Machine-learning estimates, not calculations

estimated r2SCAN+rVV10 gives NaTl-type LiGa(111) on a tetragonal NbPd3(101) substrate a work of separation (WoS) of 2.71 J m-2. estimated r2SCAN+rVV10 predicts that F-43m ScAuSn(100) on Pnnm RuAs2(101) has a work of separation (WoS) of 2.29 J m-2. estimated r2SCAN+rVV10 gives antifluorite Rh2P(111) on an orthorhombic Y3Ge5(010) substrate a work of separation (WoS) of 2.32 J m-2. estimated r2SCAN+rVV10 predicts that Pnma TiSi(001) on P63/mmc MoS2(0001) (remark: this method failed a lab check: work of separation) has a work of separation (WoS) of 0.68 J m-2.